Surrogate-model predictions

ML-HSE06 predicts that S(O)–Fe(i) in monoclinic HfO2 (remark: shallow levels aren't counted) has a (0/-) charge transition level above the VBM of 5.3 eV. estimated HSE06 gives Lu(Ga)–V(N) in wurtzite GaN a pair binding energy (positive if bound) for E_F = E_v + E_g/2 of 0.35 eV. surrogate r2SCAN predicts that Mn migration by the vacancy mechanism in SiC [F-43m] (3C, on Si's site, paired with a vacancy of Si, charge 0) has a migration barrier of 4.72 eV. ML-estimated HSE06 predicts that Zn migration by the interstitial mechanism in Ga2O3 [C2/m] (β-phase, charge 0) has a migration barrier of 0.49 eV. estimated r2SCAN gives interstitial vanadium diffusion in zinc blende GaP [F-43m] (neutral charge state) a migration barrier of 1.17 eV. estimated HSE06 gives Ti(Zr)–Mn(i) in monoclinic ZrO2 a pair binding energy (positive if bound) for Ti(Zr)⁰ + Mn(i)⁺ → (Ti(Zr)-Mn(i))⁺ of 0.56 eV. ML-estimated r2SCAN predicts that N migration by the vacancy mechanism in Ag [Fm-3m] (fcc, on Ag's site, paired with a vacancy of Ag) has a migration barrier of 0.61 eV. ML-HSE06 predicts that Ga on La's site next to Mg on Al's site in rhombohedral LaAlO3 [R-3c] (remark: shallow levels aren't counted) has a (+/0) charge transition level above the VBM of 0.38 eV. surrogate HSE06 predicts that Nb(Al)–Ni(i) in α-Al2O3 (remark: shallow levels aren't counted) has a (2+/+) charge transition level below the CBM of 4.38 eV. ML-HSE06 predicts that Se(Sb)–V(Ga) in zinc blende GaSb [F-43m] has a pair binding energy (positive if bound) for p-type limit, E_F = E_v of 0.74 eV. ML-HSE06 gives F(i)–K(i) in zinc blende Si0.5Ge0.5 (an ordered alloy) a pair binding energy (positive if bound) for F(i)⁺ + K(i)⁺ → (F(i)-K(i))²⁺ of 0 eV. ML-predicted r2SCAN gives vacancy-assisted diffusion of substitutional Ge on N sites in WC-type TaN [P-6m2] a migration barrier of 5.21 eV. ML-estimated HSE06 gives O(S)–Y(W) in 2H-WS2 [P6_3/mmc] (remark: shallow levels aren't counted) a (-/2-) charge transition level above the VBM of 0.83 eV. ML-predicted HSE06 gives F(O)–Na(Be) in wurtzite BeO a pair binding energy (positive if bound) for n-type limit, E_F = E_c of -0.81 eV. ML-HSE06 gives Sn(Ge)–V(O) in hexagonal GeO2 a pair binding energy (positive if bound) for Sn(Ge)⁰ + V(O)⁰ → (Sn(Ge)-V(O))⁰ of 0.73 eV. surrogate r2SCAN gives interstitial Pt (Pt(i)) diffusion in bixbyite Y2O3 [Ia-3] (4+ charge state) a migration barrier of 1.95 eV. ML-predicted HSE06 predicts that Cu on Zn's site next to Nb on Zn's site in wurtzite ZnO [P63mc] has a pair binding energy (positive if bound) for Cu(Zn)⁰ + Nb(Zn)²⁺ → (Cu(Zn)-Nb(Zn))²⁺ of 0.46 eV. ML-predicted HSE06 predicts that Be(i)–Fe(i) in diamond cubic Si [Fd-3m] (remark: shallow levels aren't counted) has a (2+/+) charge transition level above the VBM of 0.02 eV. ML-estimated HSE06 gives Sc(Ce)–Si(Ce) in cubic CeO2 (remark: shallow levels aren't counted) a (2+/+) charge transition level above the VBM of 0.76 eV. ML-HSE06 gives N migration by the vacancy mechanism in CdTe [F-43m] (zinc-blende, on Te's site, paired with a vacancy of Te, charge -1) a migration barrier of 1.93 eV. ML-HSE06 gives Al(Si)–As(Hf) in hafnon (HfSiO4) a pair binding energy (positive if bound) for Al(Si)⁰ + As(Hf)⁺ → (Al(Si)-As(Hf))⁺ of 0.54 eV. ML-estimated HSE06 gives Sb on Hf's site next to Ti on Hf's site in HfZrO4 [Pc] (an ordered alloy) (remark: shallow levels aren't counted) a (0/2-) charge transition level above the VBM of 4.03 eV. ML-estimated HSE06 predicts that Ga on As's site next to Mg on Ga's site in zinc-blende GaAs [F-43m] has a pair binding energy (positive if bound) for E_F = E_v + E_g/2 of 0.12 eV. surrogate HSE06 gives interstitial Zr (Zr(i)) diffusion in tetragonal SnO [P4/nmm] (2+ charge state) a migration barrier of 1.16 eV. ML-predicted HSE06 gives Ge(Zn)–S(O) in monoclinic indium gallium zinc oxide InGaZnO4 [P2/m] (an ordered alloy) a pair binding energy (positive if bound) for neutral defects of -0.1 eV. ML-estimated HSE06 predicts that Al on Si's site next to Na on Si's site in alpha-quartz SiO2 [P3221] has a pair binding energy (positive if bound) for Al(Si)⁻ + Na(Si)⁺ → (Al(Si)-Na(Si))⁰ of 1.88 eV. ML-predicted HSE06 gives Ge on In's site next to K on In's site in zinc-blende InP [F-43m] a pair binding energy (positive if bound) for neutral defects of 1.66 eV. ML-HSE06 gives Na(Si)–Ti(Si) in beta-Si3N4 [P6_3/m] a pair binding energy (positive if bound) for Na(Si)³⁻ + Ti(Si)⁻ → (Na(Si)-Ti(Si))⁴⁻ of -1.38 eV. surrogate HSE06 predicts that B on Zn's site next to interstitial Mn in zinc-blende ZnS [F-43m] has a pair binding energy (positive if bound) for B(Zn)⁺ + Mn(i)⁺ → (B(Zn)-Mn(i))²⁺ of 0.23 eV. ML-HSE06 predicts that In(Sn)–Cr(i) in cassiterite (SnO2) has a pair binding energy (positive if bound) for p-type limit, E_F = E_v of 0.89 eV. ML-estimated HSE06 predicts that N(O)–Sc(Ti) in rutile (TiO2) (remark: shallow levels aren't counted) has a (3+/2-) charge transition level above the VBM of 1.64 eV. ML-predicted HSE06 gives Mn(Si)–K(i) in sinoite (Si2N2O) (remark: shallow levels aren't counted) a (-/3-) charge transition level below the CBM of 0.09 eV.